Rough figures, taken from calculations and perturbed at random

Q: What does approximate HSE06 give for In in place of one Si atom paired with Se replacing a Si atom in silicon?
A: The +1/0 ionization level above the VBM is 0.83 eV.

Q: What does approximate HSE06 give for the 1NN complex of the V_N defect with substitutional Sc on the Al site in wurtzite AlN (P63mc)?
A: The fixed-charge binding energy (q = -1) is 1.75 eV.

Task: estimate the approximate r2SCAN result for migration of interstitial Mn in BAs (F-43m) (zinc-blende, charge +1, unpaired electrons: 4).
Answer: diffusion barrier (in all three dimensions) 1.18 eV

Task: estimate the approximate HSE06 result for Ca replacing a Hf atom paired with an extra, interstitial Li atom in monoclinic HfO2 (remark: the host may rearrange around Ca_Hf(0)).
Answer: binding energy for all-neutral constituents 4.7 eV

Q: What does approximate HSE06 give for the +1 state of Ga in interstitial configuration in Al2O3 (C2/m) (θ-phase)?
A: The migration barrier (along [0 1 0]) is 0.36 eV.

Q: What does approximate HSE06 give for the interstitial Li atom in the +1 charge state in La2O3 (P-3m1) (hexagonal) (remark: The lowest form's or the saddle's largest moves, in the smaller cell and then in HSE06, add up to over 0.8 Å, so HSE06's value is less sure)?
A: The migration barrier (within the (0 0 1) plane) is 0.17 eV.

Task: estimate the approximate HSE06 result for the V_Si-O_i pair in 4H-SiC (remark: v_Si–O_i(-2) can rearrange into a lower defect; v_Si–O_i can rearrange into a lower defect; v_Si can rearrange into a lower defect).
Answer: binding energy (positive if they attract) (v_Si(-2) + O_i(0) → v_Si–O_i(-2)) 2.14 eV

Task: estimate the approximate HSE06 result for F on O's site next to a vacancy of Si in hafnon, HfSiO4 (remark: F_O–v_Si can rearrange into a lower defect; v_Si(-4) may not be converged; v_Si can rearrange into a lower defect).
Answer: association energy for F_O(+1) + v_Si(-4) → F_O–v_Si(-3) 3.07 eV

Task: estimate the approximate r2SCAN result for silver hopping via vacancies in Au (Fm-3m) (fcc, on Au's site, paired with a vacancy of Au).
Answer: activation energy for migration (in all three dimensions) 0.7 eV

Task: estimate the approximate HSE06 result for Mg on Ti's site next to Mg on Ti's site in anatase (TiO2) (remark: the host may rearrange around Mg_Ti–Mg_Ti(-1)).
Answer: -1/-4 thermodynamic level (from VBM) 1.48 eV

Q: What does approximate HSE06 give for a single N atom replacing Te and N on the Te sublattice side by side in ZnTe (F-43m) (remark: a lower state of N_Te–N_Te(-1) may be missing)?
A: The binding energy in the neutral charge state is 0.34 eV.

Task: estimate the approximate HSE06 result for C on O's site next to Ge on Si's site in quartz (SiO2) (P3221) (remark: C_O–Ge_Si can rearrange into a lower defect).
Answer: energy lowering upon pairing, C_O(0) + Ge_Si(0) → C_O–Ge_Si(0) 0.55 eV

Task: estimate the approximate HSE06 result for the B_Si-Hf_Si pair in beta-Si3N4.
Answer: binding energy (positive if they attract) (between neutral defects) 0.06 eV

Q: What does approximate HSE06 give for the 1NN complex of one H atom in an interstitial position with a single P vacancy in zinc-blende GaP (remark: v_P–H_i(-2) can rearrange into a lower defect; v_P–H_i can rearrange into a lower defect)?
A: The position of the -1/-2 level above the VBM is 1.85 eV.

Q: What does approximate HSE06 give for the O monovacancy directly beside an interstitial H atom in orthorhombic Si2N2O?
A: The complex binding energy, v_O(0) + H_i(-1) → v_O–H_i(-1) is 1.2 eV.

Task: estimate the approximate r2SCAN result for As in interstitial configuration with charge -1 in zinc-blende CdTe.
Answer: long-range migration barrier (in all three dimensions) 0.41 eV

Q: What does approximate HSE06 give for the P_Si-P_Si complex in zinc-blende SiGe (F-43m) (an ordered alloy) (remark: P_Si–P_Si(+2) can rearrange into a lower defect; P_Si–P_Si can rearrange into a lower defect; P_Si(+1) can rearrange into a lower defect)?
A: The fixed-charge binding energy (q = +2) is -0.61 eV.

Task: estimate the approximate HSE06 result for the In_Sn-Na_Sn complex in tetragonal SnO.
Answer: fixed-charge binding energy for In_Sn(-1) + Na_Sn(-1) + 2 h⁺ → In_Sn–Na_Sn(0) 0.16 eV

Task: estimate the approximate HSE06 result for a single S atom replacing C and B occupying one C site side by side in C (Fd-3m).
Answer: charge-conserving binding energy for B_C(-1) + S_C(+1) → B_C–S_C(0) 1.44 eV

Task: estimate the approximate HSE06 result for a complex of substitutional B on the Ga site and the B_Ga substitutional defect at nearest-neighbour separation in zinc-blende GaAs.
Answer: binding energy (positive if they attract) (Fermi level at the valence band's top) -0.37 eV

Task: estimate the approximate HSE06 result for a vacant Zr site and Ti occupying one Zr site on neighbouring sites in monoclinic ZrO2 (remark: the host may rearrange around Ti_Zr–v_Zr(0); Ti_Zr–v_Zr can rearrange into a lower defect; the host may rearrange around v_Zr(0); v_Zr can rearrange into a lower defect).
Answer: binding energy associated with Ti_Zr(0) + v_Zr(0) → Ti_Zr–v_Zr(0) 0.21 eV

Task: estimate the approximate HSE06 result for the Al_Zn-V_Ga pair in InGaZnO4 (P2/m) (an ordered alloy) (remark: Al_Zn–v_Ga can rearrange into a lower defect; the host may rearrange around v_Ga(0); v_Ga can rearrange into a lower defect).
Answer: neutral-state association energy 1.91 eV

Task: estimate the approximate HSE06 result for a complex of a Cl atom occupying an O site and F on the O site in β-Ga2O3 (C2/m) (remark: the host may rearrange around Cl_O–F_O(0); at or just beyond a band edge in HSE06).
Answer: transition level below conduction band (+2/0) -0.23 eV

Q: What does approximate HSE06 give for one Se atom in place of a host P atom and the Cd-on-In substitution side by side in cubic InP (F-43m)?
A: The binding energy (positive if they attract) (between neutral defects) is 1.43 eV.